Source of all values: a machine-learned model estimating the named method's output, not calculations or measurements. Some random noise has been added.

Estimated work of adhesion (energy per area to part the interface into relaxed surfaces, leaving the impurity where the energy is lower) for an overlayer of Zn(0001) on CrB-type NbB(111) with 6.1 Zr atoms per square nanometre at the buried interface (remark: this method has passed no lab check, and failed one on pairs that react) (surrogate r2SCAN+rVV10): 3.0 J/m2.
The surrogate r2SCAN+rVV10 number for the separation energy per unit area (after relaxation, impurity kept on the side that minimizes the energy) of ruthenium diboride-type OsB2(210) coated with Sn(100), with 5.0 atoms of F per square nanometre at the boundary (remark: this method has passed no lab check, and failed one on pairs that react) is 1.23 J/m².
As for the Al(111)/MoSi2(101) (molybdenum disilicide structure) interface with 11.1 atoms/nm² of Ti (remark: this method has passed no lab check, and failed one on pairs that react), the interfacial work of separation (both surfaces relaxed, impurity retained by the one that binds it more strongly) with surrogate r2SCAN+rVV10 comes out at 3.7 J/m².
Within surrogate r2SCAN, the interfacial work of separation for Ba(110) on B-ended VB2(0001) (aluminium diboride structure) with C at an areal density of 9.0 nm^-2 where the two meet (remark: not checked against measurements) comes to 1.7 J/m2.
[surrogate r2SCAN+rVV10] The relaxed separation work for aluminium diboride-type YB2(10-11) covered first with 12.7 H atoms per square nanometre and then with NiAl(110) (remark: this method has passed no lab check, and failed one on pairs that react) is 1.22 J/m².
The relaxed interfacial work of separation that surrogate r2SCAN assigns to CaF2(111) (fluorite structure) coated with Ti(0001), with C at a dose of 6.7e14 cm^-2 at the boundary (remark: not checked against measurements) is 1.12 J/m2.
Surrogate r2SCAN+rVV10 | the Pd(001)-on-wurtzite-type ZnO(10-10) interface carrying 0.55 ML of S (remark: this method failed a lab check: a work of adhesion's change between two substrates) | work of adhesion (energy per area to part the interface into relaxed surfaces, leaving the impurity where the energy is lower) | 0.72 J/m2
We consider Bi(0001) bonded to ζ-Fe2N-type Mo2C(111) with 2.7e14 Si atoms per square centimetre in between (remark: this method has passed no lab check, and failed one on pairs that react), for which the surrogate r2SCAN+rVV10 work of separation (relaxed, with the impurity staying on whichever surface gives the lower energy) is 1.5 J/m².
What does surrogate r2SCAN+rVV10 give for the relaxed separation work (lower of the values for leaving the impurity on the film or on the substrate) of a layer of Au(001) on a substrate of AlF3(01-12) (rhombohedral trifluoride structure) with O at an areal density of 5.0 nm^-2 sandwiched between them (remark: this method failed a lab check: a work of adhesion's change between two substrates)? 1.2 J/m2.
